Compound & Method & Remark & Energy of formation (E$_{form}$) [eV atom⁻¹] \\
\hline
amorphous Si73Dy17Ta10 oxide & ML-r²SCAN & a learned potential made the glass & -3.00 \\
yttrium silicon oxynitride glass (Y$_{0.62}$Si$_{0.38}$O$_{0.953}$N$_{0.491}$) & ML-r²SCAN & a learned potential made the glass & -2.78 \\
Al$_{0.37}$Sc$_{0.36}$Si$_{0.27}$O$_x$ glass & ML-r²SCAN & a learned potential made the glass & -3.27 \\
silicon scandium zirconium oxynitride glass (Si$_{0.84}$Sc$_{0.12}$Zr$_{0.04}$O$_{1.611}$N$_{0.22}$) & ML-r²SCAN & a learned potential made the glass & -2.75 \\
amorphous As62La29Sc9 oxide & ML-r²SCAN & a learned potential made the glass & -2.55 \\
amorphous Mg42Al35Si14Ta9 oxide & ML-r²SCAN & a learned potential made the glass & -3.00 \\
tantalum silicon yttrium oxynitride glass (Ta$_{0.54}$Si$_{0.35}$Y$_{0.11}$O$_{1.107}$N$_{0.738}$) & ML-r²SCAN & a learned potential made the glass & -2.18 \\
Ti$_{0.55}$Si$_{0.37}$Ta$_{0.08}$O$_x$ glass & ML-r²SCAN & a learned potential made the glass & -2.93 \\
amorphous Y oxynitride with 23% N & ML-r²SCAN & a learned potential made the glass & -2.86 \\
As$_{0.63}$Mg$_{0.21}$Ge$_{0.16}$ glass & ML-r2SCAN+D3 & a learned potential made the glass & -0.45 \\
aluminum silicon oxynitride glass (Al$_{0.64}$Si$_{0.36}$O$_{1.463}$N$_{0.145}$) & ML-r²SCAN & a learned potential made the glass & -2.84 \\
Se$_{0.46}$Sb$_{0.41}$Si$_{0.13}$ glass & ML-r2SCAN+D3 & a learned potential made the glass & -0.16 \\
amorphous Mg42Si34Al24 oxide & ML-r²SCAN & a learned potential made the glass & -2.97 \\
silicon strontium oxynitride glass (Si$_{0.92}$Sr$_{0.08}$O$_{1.543}$N$_{0.251}$) & ML-r²SCAN & a learned potential made the glass & -2.63 \\
Si$_{0.52}$Te$_{0.25}$Se$_{0.23}$ glass & ML-r2SCAN+D3 & a learned potential made the glass & -0.12 \\
amorphous Sb67Al33 oxynitride with 37% N & ML-r²SCAN & a learned potential made the glass & -1.49 \\
Al$_{0.62}$Si$_{0.27}$Ta$_{0.11}$O$_x$ glass & ML-r²SCAN & a learned potential made the glass & -3.03 \\
Sb$_{0.46}$Si$_{0.25}$Te$_{0.17}$As$_{0.12}$ glass & ML-r2SCAN+D3 & a learned potential made the glass & 0.05 \\
As$_{0.61}$Se$_{0.34}$Ge$_{0.05}$ glass & ML-r2SCAN+D3 & a learned potential made the glass & 0.03 \\
Si$_{0.78}$S$_{0.13}$Ga$_{0.05}$As$_{0.04}$ glass & ML-r2SCAN+D3 & a learned potential made the glass & -0.36 \\
Al$_{0.48}$Si$_{0.32}$La$_{0.2}$O$_x$ glass & ML-r²SCAN & a learned potential made the glass & -3.20 \\
silicon yttrium aluminum oxynitride glass (Si$_{0.66}$Y$_{0.17}$Al$_{0.17}$O$_{1.242}$N$_{0.392}$) & ML-r²SCAN & a learned potential made the glass & -2.59 \\
amorphous Ge50Ta50 oxynitride with 20% N & ML-r²SCAN & a learned potential made the glass & -2.15 \\
Te$_{0.77}$Sb$_{0.23}$ glass & ML-r2SCAN+D3 & a learned potential made the glass & 0.04 \\